| Formula | Symmetry | Case | Functional | Lattice thermal conductivity along [001] [W/m-K] |
|---|---|---|---|---|
| Sr$_{2}$MgH$_{6}$ | P-3m1, No. 164 | at T = 300 K | ML-r2SCAN | 6.3 |
| CaGeS$_{3}$ | I4$_{1}$/a, No. 88 | at T = 300 K | ML-r2SCAN | 1.28 |
| YP$_{3}$O$_{9}$ | C222$_{1}$, No. 20 | at T = 300 K | ML-r2SCAN | 1.25 |
| Ca$_{2}$GaAlO$_{5}$ | Ima2, No. 46 | at T = 300 K | ML-r2SCAN | 5.3 |
| Tl3FeF6 | P21/c | at 300 K | ML-r²SCAN+U | 0.48 |
| RbNa2BO3 | Pmmn | at 300 K | ML-r2SCAN | 2.24 |
| Ca$_{4}$Sc$_{4}$Mo$_{2}$O$_{15}$ | P4/nmm, No. 129 | at T = 300 K | ML-r2SCAN | 2.76 |
| Ac$_{2}$CdO$_{4}$ | C2/m, No. 12 | at T = 300 K | ML-r2SCAN | 3.22 |